PdGeSe3 in C2/m, no. 12
functional: ML-r²SCAN+rVV10
estimated band gap: 0.97 eV

Cu7Zn22Nb14Ta9 in Cm, no. 8
functional: ML-DFT (r2SCAN)
estimated band gap: 0.00 eV

Pd12Cu11MnSr6O45 in P2/m, no. 10
functional: ML-DFT (r2SCAN)
estimated band gap: 0.00 eV

Nb4Ti2TaC2 in I4/m, no. 87
functional: ML-DFT (r2SCAN)
estimated band gap: 0.00 eV

Ni3Co4Zn2La3 in R3m, no. 160
functional: ML-DFT (r2SCAN)
estimated band gap: 0.00 eV

Zn2AuV in P4/mmm, no. 123
functional: ML-DFT (r2SCAN)
estimated band gap: 0.00 eV

La2Mn2In4GeRu3 in Pm, no. 6
functional: ML-DFT (r2SCAN)
estimated band gap: 0.00 eV

Rh3Mg2P in P4132, no. 213
functional: ML-DFT (r2SCAN)
estimated band gap: 0.00 eV

Fe3Se4S2 in Pm
functional: ML-DFT (r2SCAN)
estimated band gap: 0.84 eV

KNa3(SO3)2 in P-3
functional: ML-DFT (r2SCAN)
estimated band gap: 5.38 eV

Rh6BP2 in P-62m, no. 189
functional: ML-DFT (r2SCAN)
estimated band gap: 0.00 eV

Cu3Fe3Zr8As16 in I4/mcm, no. 140
functional: ML-DFT (r2SCAN)
estimated band gap: 0.00 eV